Estimated by a model fitted to DFT

- m-HfO₂, S at the O position adjacent to Li at the Hf position: ML-DFT-HSE06 complex binding energy (positive means attraction) for Li_{Hf}⁻ + S_{O}⁴⁺ -> (Li_{Hf}-S_{O})³⁺ 5.73 eV